## Ta2Ni3Cu [Amm2, orthorhombic]
ML-r2SCAN meta-GGA results
bulk-to-shear modulus ratio: 2.77

## Ni3ZnGa3 [Ia-3d, cubic]
ML-r2SCAN meta-GGA results
bulk-to-shear modulus ratio: 2.14

## Mg3NiIn3Ge2 [P-62m, hexagonal]
ML-r2SCAN meta-GGA results
bulk-to-shear modulus ratio: 2.12

## Ir5Ni3 [P31m]
ML-r2SCAN meta-GGA results
bulk-to-shear modulus ratio: 2.08